| compound | space group | theory | site magnetic moment (max.) [Bohr magnetons] |
|---|---|---|---|
| YSc₂Mn₄Cu₁₅Sb₂ | P3m1 | ML-r2SCAN | 4.1 |
| Cr₆Co₂Cu₇Os₆ | R3̄m | ML-r2SCAN | 2.39 |